Learned estimates of DFT results for real and hypothetical materials (not first-principles results):

1. cubic Ti7VO16 [Fm-3m]: ML-DFT (r2SCAN) energy of formation -3.17 eV/atom
2. amorphous (SiO2)0.41(HfO2)0.33(CaO)0.26: ML-r2SCAN+rVV10 (remark: a learned potential made the glass) density 4.85 g/cm³
3. Au3Ti10N9 [P1]: ML-r2SCAN, from the Fermi surface mean plasma frequency 2.65 eV
4. t-HfO2(001)/orthorhombic CaBr2(100) junction: ML-r2SCAN+rVV10 (remark: this method failed a lab check) work of separation 0.61 J/m²
5. CuBiCr4S8 [P4/mmm]: ML-DFT (r2SCAN) shear modulus 37.3 GPa
6. InMoO4 [Cmmm]: ML-DFT (r2SCAN) hole mass 2.41 m_e
7. NaCd3O4 [P-1], (100) surface: ML-DFT (r2SCAN) work function 4.74 eV
8. P4/nmm Ba2OTe(001) on Fm-3m Cu(111): ML-r2SCAN+rVV10 (remark: this method failed a lab check) work of separation 0.98 J/m²
9. tetragonal V2CaGa [P4/mmm]: ML-DFT (r2SCAN) plasma frequency 2.67 eV
10. CoAl(110)/LaPO4(001) stack: ML-r2SCAN+rVV10 (remark: this method failed a lab check) work of separation 0.80 J/m²
11. monoclinic RbLiZn3O4 [Cm], C dopant on an O site: ML-r2SCAN with HSE06 band edges (remark: further charges may be stable) transition level above valence band (0/-1) 2.58 eV
12. monoclinic Cs9Ba6Ga3Pb2Se17 [P21/c], migration of the Ga vacancy, ion charge: 2, path: the easiest: ML-HSE06 on a learned potential's paths migration barrier 1.65 eV
13. Cs2Ag2HgZnAs2 [C2/m], (11-1) surface: ML-r2SCAN+rVV10 surface energy 0.38 J/m2
14. triclinic Eu3Al2As4 [P1]: ML-DFT (r2SCAN) estimated band gap 0.00 eV
15. Fm-3m K2Te(110) on F-43m CuBr(110): ML-r2SCAN+rVV10 with HSE06 band edges valence offset (film less substrate) -0.37 eV
16. trigonal Co4Cr2O9 [P-3c1]: ML-hybrid DFT (HSE06) electronic permittivity 6.51